Estimates from a network trained on simulations (not simulated directly)

ML-r2SCAN with HSE06's shift run on a-Al₀.₄₁Sn₀.₂₄In₀.₁₈Si₀.₁₇O₁.₇₁ (remark: a learned potential made the glass; this method failed a lab check) finished: predicted Eg (Tauc) = 3.53 eV
ML-DFT (r2SCAN) run on CaHf on amorphous Al2O3 (remark: a learned potential made the glass) finished: unrelaxed work of adhesion = 2.78 J m⁻²
ML-r2SCAN+rVV10 run on Bi in R3̄m, dilute Ru dopant finished: heat of solution ΔH_sol from the pure element = 2.42 eV
ML-r2SCAN+rVV10 with HSE06 band edges run on interface between Na(110) and GeO₂(0001) (quartz structure) finished: n-type Schottky barrier height = 0.14 eV